These calculated values have been blurred a little, so none is exact.

We consider sample 8 of the Si/amorphous Ti0.50Si0.50 junction with Si replaced by As at site 2 of the film (neighbour shell of 2 Ti and 4 Si), for which the approximate HSE06 with spin–orbit coupling shift of the electron barrier is 0.02 eV.
For B_Si at the a-Ti0.50Si0.50/Si contact (plane 5, site 2, 4 Si neighbours, sample 5), the approximate r2SCAN (VASP, unrelaxed, k points: 4) shift of the electron barrier is 0.82 eV.
The predicted shift of the electron barrier for As_Si at the a-Ti0.50Si0.50/Si interface (wide sample 1, layer 1, site 4, nearest neighbors: 3 Ti, 3 Si), using approximate r2SCAN (VASP, relaxed, force limit: 0.01), is about -0.02 eV.
At the approximate HSE06 with spin–orbit coupling level, the shift of the electron barrier for B_Si at the a-Ni0.50Si0.50/Si contact (plane 3, site 2, 4 Si neighbours, sample 3) is about 0.5 eV.
Checked the approximate r2SCAN (VASP, relaxed) shift of the electron barrier for substitutional Sb on Si site 1 (4 Pt neighbors) in the amorphous Pt0.50Si0.50 contact film on Si (sample 2) and got -0.02 eV.
[approximate r2SCAN (VASP, relaxed)] The shift of the electron barrier for sample 4 of the Si/amorphous Ti0.33Si0.67 junction with Si replaced by C at site 13 of the film (neighbour shell of 5 Ti and 4 Si) is about -0.1 eV.
The entry for Ga_Si at the a-Ti0.50Si0.50/Si contact (plane 3, site 2, 4 Si neighbours, sample 22) records the approximate r2SCAN (VASP, relaxed, force limit: 0.01) shift of the electron barrier as about 0.59 eV.
Note that the approximate r2SCAN (VASP, relaxed) shift of the electron barrier for In_Si at the a-Ti0.50Si0.50/Si contact (plane 3, site 1, 4 Si neighbours, sample 7) is 0.46 eV.
The approximate r2SCAN (VASP, relaxed, k points: 4) prediction for the shift of the electron barrier of B-doped a-Ti0.50Si0.50/Si contact sample 11 (dopant on Si site 1, layer 2, coordination: 1 Ti + 4 Si) is about -0.01 eV.
